The numbers that follow are not calculations or measurements: all are machine-learned estimates of what the specified method would give. Some random noise has been added.

Applied to Ga2O3(100) (β-gallia structure) coated with Mo(110), with 7.1e14 Cl atoms per square centimetre at the boundary (remark: not checked against measurements), ML-estimated r2SCAN gives the relaxed work of separation (impurity left on the energetically preferred surface) as 0.0 J/m².
Q: What is the ML-estimated r2SCAN relaxed separation work (lower of the values for leaving the impurity on the film or on the substrate) for Cd(0001) in contact with NiGe(111) (MnP structure) across an interface containing an amount of H equivalent to 0.82 ML (remark: not checked against measurements)? A: 0.35 J/m2.
What does ML-estimated r2SCAN give for the relaxed interfacial work of separation of an interface holding an amount of B equivalent to 0.67 ML between Sn(100) and B-ended ScB2(11-21) (aluminium diboride structure) (remark: not checked against measurements)? 0.9 J/m2.
Within ML-estimated r2SCAN+rVV10, the work of separation after relaxation for the Pd(001)/TaN-ended TaN(10-11) (tungsten carbide structure) stack with 10.0 Cl atoms per square nanometre between the layers (remark: this method has passed no lab check, and failed one on pairs that react) comes to 0.8 J/m².
Property: film-substrate work of separation (including relaxation, with the impurity remaining on the surface where it is more stable); system: an overlayer of Ag(111) on Ta-ended aluminium diboride-type TaB2(0001) with F at an areal density of 10.4 nm^-2 at the buried interface (remark: not checked against measurements); ML-estimated r2SCAN value: 0.4 J/m².
The relaxed separation work (lower of the values for leaving the impurity on the film or on the substrate) that ML-estimated r2SCAN assigns to Rh(111) in contact with VN(001) (rock salt structure) across an interface containing 0.31 ML of Cl (remark: not checked against measurements) is about 0.2 J/m2.
The relaxed work of separation (cost per unit area of detaching the film, with the impurity on the more favourable face) for NiAl(110)/Li2O(110) (antifluorite structure) with F at a dose of 6.8e14 cm^-2 between film and substrate (remark: not checked against measurements), according to ML-estimated r2SCAN, is 1.31 J/m2.
